Sb₂NbPt (110) surface [Fm3̄m] by ML-RPBE → adsorption energy of atomic hydrogen at the GGA-RPBE level -0.15 eV
glassy Ag₂₁In₅₄S₁₅Se₁₀ by ML-r2SCAN+rVV10 (remark: a learned potential made the glass) → ΔE_form -0.17 eV per atom
amorphous Fe60Ta40 oxynitride with 45% N by ML-r2SCAN+rVV10 (remark: a learned potential made the glass) → density 7.41 g/cm^3
MgAl₁₀O₁₆ [P2₁] by ML-r²SCAN → predicted band gap 5.79 eV
Ra₃Fe₂TeO₉ [P3̄m1] by ML-r2SCAN+U and HSE06 → ε∞ 4.67
glassy Ga₄₇S₃₅Sb₁₀Se₈ by ML-HSE (remark: a learned potential made the glass) → predicted Eg (without band tails) 2.24 eV
LaAcN₂ [Pmn2₁], La interstitial by ML-HSE (remark: further charges may be stable) → transition level ε(+1/0) measured from the VBM 1.31 eV
AuSr on amorphous ZrO2 by ML-r²SCAN (remark: a learned potential made the glass) → unrelaxed work of separation 2.17 J m-2
GaTa2Co2CuInAu2 [Amm2], (010) surface by ML-r²SCAN → surface formation energy 1.26 J m-2
ZrPuO4 [P2/m] by ML-r2SCAN+rVV10 → effective mass of a hole (m*h) 4.6 m0
K₃NpS₇ [Cm] by ML-r²SCAN → formation energy per atom -1.18 eV per atom
PaMn₂GeSn [I4mm] by ML-r²SCAN → predicted band gap 0.00 eV
C17H16ClI2O2Nb [P-1] by ML-r2SCAN+rVV10 → effective mass of a hole (m*h) 9.1 m0
β-Ga₂O₃(010) covered by TiSi₂ by ML-r2SCAN with HSE06 band edges (remark: this method failed a lab check) → electron injection barrier 0.17 eV
K₂RbRuF₆ [Fm3̄m] by ML-r²SCAN → effective mass of electrons 17.6 m0
Y11Pt4Al9 [Cmmm] by ML-r²SCAN → formation energy per atom -0.79 eV per atom
Ta [Fm-3m], dilute Cr solute by ML-r²SCAN → solution enthalpy referenced to the pure solute element 0.51 eV
CeThN₂ [R3̄m], v_N migration, path: the easiest by ML-r2SCAN on a learned potential's paths → diffusion energy barrier 2.36 eV
film of cubic BAs(110) on orthorhombic MgSiN₂(010) by ML-r2SCAN+rVV10 (remark: this method failed a lab check) → work of separation (WoS) 1.68 J m-2
Hf2Sn3 [Cmcm] by ML-r2SCAN+rVV10 → predicted band gap 0.00 eV
glassy Al₀.₇₄Zr₀.₂₆OxNy (N/(N+O) = 0.3) by ML-r²SCAN (remark: a learned potential made the glass) → static dielectric constant ε0 13.5
hexagonal InGaO₃(0001)/rhombohedral Bi₂Te₃(0001) heterojunction by ML-r2SCAN+rVV10 with HSE06 band edges → Ev(film) - Ev(substrate) -2.64 eV
AlGaN₂(0001̄) covered by Pt₃In by ML-r2SCAN with HSE06 band edges (remark: this method failed a lab check) → electron injection barrier 2.83 eV
Be₂SnO₄ (100) surface [P4₁22], from the bulk band edges by ML-HSE → E_vac − E_VBM 7.90 eV